{"formula": "Al1 K1 Li5 O7 Ta1", "sg": "P3̄m1, #164", "xc": "ML-DD-RSH-CAM with spin-orbit coupling", "predicted bandgap energy [eV]": 7.98}
{"formula": "Cs1 F4 H2 K1 Mg2", "sg": "Pmmm, #47", "xc": "ML-HSE06", "predicted bandgap energy [eV]": 6.17}
{"formula": "Ti₂Ni₂H₈C₁₆O₉", "sg": "Cm, #8", "xc": "ML-G0W0 with spin-orbit coupling", "predicted bandgap energy [eV]": 2.57}
{"formula": "In2 Pd1 Sc1 Se10 Y3", "sg": "P2₁/m, #11", "xc": "ML-HSE06", "predicted bandgap energy [eV]": 1.01}
{"formula": "Cu1 Ge2 K1 Te3", "sg": "P6₃mc, #186", "xc": "ML-HSEsol", "predicted bandgap energy [eV]": 1.16}
{"formula": "Ca1 Cd2 Se3", "sg": "P4̄m2, #115", "xc": "ML-HSE06", "predicted bandgap energy [eV]": 2.28}
{"formula": "P1 Pt1 Se2 Y4", "sg": "P2/m, #10", "xc": "ML-HSE06", "predicted bandgap energy [eV]": 0.00}
{"formula": "Gd1 Np1 Te4", "sg": "Imm2, #44", "xc": "ML-HSE06", "predicted bandgap energy [eV]": 0.00}